All values below are estimates from a machine-learned model of what the named method would give, not calculations or measurements. Some random noise has been added.

For Se occupying one Si site at the buried interface of Ta (bcc)-covered SiGe(001) (remark: an idealized interface), we find the ML-r2SCAN dopant segregation energy (positive if the dopant prefers the semiconductor interior to every interface site) to be about -2.3 eV.
When the Zn_Ge substitutional defect at the interface of ZrSi on Ge(001) (remark: an idealized interface) is treated with ML-r2SCAN, the solute segregation energy (energy with the dopant at its preferred interface site less that with it in the semiconductor) is about -1.0 eV.
For the Au_i defect at the NiGa/Ge(001) interface (remark: an idealized interface), the best-site segregation energy (interface minus semiconductor interior) at the ML-r2SCAN level of theory is about -2.3 eV.
For an interface between CuAl2 and Si(001) containing interstitial Pt (remark: an idealized interface), the ML-r2SCAN best-site segregation energy is -2.9 eV.
When Mn at an interstitial site at the interface between NiGe and Si(001) (remark: an idealized interface) is treated with ML-r2SCAN, the best-site segregation energy is about -1.58 eV.
The entry for an interstitial Au atom at the plane of contact between V3Rh and SiGe(001) (remark: an idealized interface) records the ML-r2SCAN segregation energy (minimum dopant energy over interface sites minus its energy within the semiconductor) as -3.01 eV.
As for YPt3 on Ge(111) with one Be atom in place of a host Ge atom at the interface (remark: an idealized interface), the dopant segregation energy with ML-r2SCAN comes out at -0.8 eV.
The ML-r2SCAN number for the segregation energy (energy change on moving the dopant from inside the semiconductor to its most stable interface site) of an interface between Ti3Sb and Si(001) containing substitutional Mg on the Si site (remark: an idealized interface) is -2.60 eV.
Next is the Mg-on-Si substitution in the interfacial region of YIn3 (relaxed from COD 1539399)/Si(001) (remark: an idealized interface), where ML-r2SCAN puts the solute segregation energy (energy with the dopant at its preferred interface site less that with it in the semiconductor) at -2.6 eV.
With ML-r2SCAN, the segregation energy (energy change on moving the dopant from inside the semiconductor to its most stable interface site) for an interstitial Hf atom at the interface that Ge(001) forms with Ti (remark: an idealized interface) is -2.3 eV.
